These notes report only estimates from a machine-learned model of what the named methods would give, not calculations or measurements. Some random noise has been added.

If ML-estimated r2SCAN is used for an extra Li atom between lattice sites where YSi meets SiGe(110) (remark: an idealized interface), the resulting interfacial segregation energy is about -0.3 eV.
Method: ML-estimated r2SCAN; property: segregation energy (best interface site versus semiconductor bulk, negative values favour pile-up); structure: Bi substituting for Si at the boundary between Si(110) and a film of YGe (CrB type) (remark: an idealized interface); value: -1.4 eV.
The short answer is that the ML-estimated r2SCAN segregation energy (final minus initial energy as the dopant leaves the semiconductor interior for the best interface site) for an interstitial Sc atom at the ScPd3 (relaxed from COD 1523568)/Si(111) interface (remark: an idealized interface) is about -2.25 eV.
We consider interstitial Sc located at the SiGe(001)/La boundary (remark: an idealized interface), for which the ML-estimated r2SCAN bulk-to-interface segregation energy is about -2.31 eV.
Next is an interface between amorphous Ba0.8La0.2O1.1 and Si(001) containing the Li interstitial (remark: an idealized interface; a learned potential made the glass), where ML-estimated r2SCAN puts the interface segregation energy (lowest-energy interface site minus semiconductor bulk site) at -0.5 eV.
Method: ML-estimated r2SCAN; property: segregation energy per atom (most stable interface position minus a position inside the semiconductor); structure: Nb at an interstitial site at the interface of Ge(110) with an overlayer of FeGe (remark: an idealized interface); value: -3.9 eV.
If ML-estimated r2SCAN is used for the Al_Si substitutional defect at the plane of contact between YGa2 and Si(111) (remark: an idealized interface), the resulting segregation energy is -1.1 eV.
Our ML-estimated r2SCAN estimate of the dopant segregation energy (best interface site relative to the semiconductor interior, negative if the interface is preferred) for an interstitial S atom at the Si(001) face beneath a layer of Cu (remark: an idealized interface) is -2.3 eV.
Entry for a substitutional Sn atom placed at the VCoSi (relaxed from COD 8102916)-on-Si(111) interface (remark: an idealized interface): ML-estimated r2SCAN interfacial dopant segregation energy = about 0.0 eV.
For substitutional Te at the interface between ScRu and Si(001) (remark: an idealized interface), the ML-estimated r2SCAN segregation energy per atom (most stable interface position minus a position inside the semiconductor) is -1.1 eV.
For the interfacial segregation energy (energy at the preferred interface site, taking the semiconductor interior as zero) of Al on the Ge sublattice at the Ge(110) face beneath a layer of HfSi2 (C49) (remark: an idealized interface), ML-estimated r2SCAN yields -0.8 eV.
Result for the Nb_i defect at the interface of Nb3Ge (A15) on Si(001) (remark: an idealized interface), ML-estimated r2SCAN level, interface segregation energy (referenced to the dopant inside the semiconductor, negative if the best interface site attracts it): about -2.2 eV.
Result for the Te-on-Si substitution at the boundary between Si(001) and a film of RhSb (remark: an idealized interface), ML-estimated r2SCAN level, segregation energy (final minus initial energy as the dopant leaves the semiconductor interior for the best interface site): -1.8 eV.
For a system consisting of Sc at an interstitial site in the interfacial region of IrGe/Si(111) (remark: an idealized interface), the ML-estimated r2SCAN bulk-to-interface segregation energy is -3.6 eV.
Next is the Sb-on-Si substitution at the interface of RhGa (relaxed from COD 1540930) on Si(001) (remark: an idealized interface), where ML-estimated r2SCAN puts the segregation energy (minimum dopant energy over interface sites minus its energy within the semiconductor) at -0.86 eV.
[ML-estimated r2SCAN] The best-site segregation energy (interface minus semiconductor interior) for Sn occupying one Si site at the Si(111) face beneath a layer of Ti2In5 (remark: an idealized interface) is -0.3 eV.
